Estimates only: a machine-learned model predicted what each named method would give, and no value below is a calculation or measurement. Some random noise has been added.

Result for the RuAl(110)/LaScO₃(001) (orthorhombic perovskite structure) interface with 5.4e14 H atoms per square centimetre (remark: not checked against measurements), ML-predicted r²SCAN level, relaxed work of adhesion: 1.00 J m⁻².
The ML-predicted HSE06 prediction for the binding energy of the added interstitial of F at an interstitial site trapped by a vacant site bordered by four C in substitutional positions in diamond cubic Si (Fd-3m) (remark: all defects neutral) is about 1.6 eV.
What does ML-predicted r²SCAN give for the interfacial segregation energy (energy at the preferred interface site, taking the semiconductor interior as zero) of the Ca/Si(111) interface with the C-on-Si substitution (remark: an idealized interface)? -0.3 eV.
ML-predicted r²SCAN interface segregation energy (referenced to the dopant inside the semiconductor, negative if the best interface site attracts it) for Ni at an interstitial site located at the SiGe(110)/Sb boundary (remark: an idealized interface): -0.66 eV.
When a B–Zr defect pair (B_Ge–Zr_i) in tetragonal germanium(IV) oxide is treated with ML-predicted HSE06, the association energy for neutral defects (positive if bound) is 7.1 eV.
Going by ML-predicted HSE06, the Eb (neutral pair from neutral constituents, energy cost of separating the pair) for the C–Ta complex (CGe–TaSi) in zincblende SiGe (F-43m, chemically ordered alloy) should be 1.29 eV.
If you need the dopant segregation energy (positive if the dopant prefers the semiconductor interior to every interface site) for the Pb/Si(001) interface with an interstitial Pt atom (remark: an idealized interface), ML-predicted r²SCAN gives about -1.80 eV.
Question: For a vacant site bordered by three C in substitutional positions in Ge (germanium) after capturing interstitial C, what is the interstitial detachment energy (cost of moving the added interstitial far from the cluster, all species neutral) in ML-predicted HSE06? Answer: 4.83 eV.
Checked the ML-predicted HSE06 complex binding energy (energy cost of separating the pair) for neutral pair from neutral constituents for the Bi_Ga–N_i pair in zinc-blende GaP and got about 2.0 eV.
Here the segregation energy for substitutional Zn in the interfacial region of Cd/Si(001) (remark: an idealized interface) is given by ML-predicted r²SCAN as -1.5 eV.
Property: binding energy (positive if they attract) (between neutral defects); system: Bi on Hf's site next to Sr on Hf's site in HfSiO4 (I41/amd); ML-predicted HSE06 value: about 4.6 eV.
Next is the Pt–Sc complex (Pt_Al–Sc_i) in wurtzite AlN, where ML-predicted HSE06 puts the binding energy (positive if they attract) (between neutral defects) at 3.66 eV.
Checked the ML-predicted HSE06 binding energy (positive if they attract) (between neutral defects) for the complex formed by a sulfur vacancy and a tantalum interstitial in cubic ZnS and got about 3.2 eV.
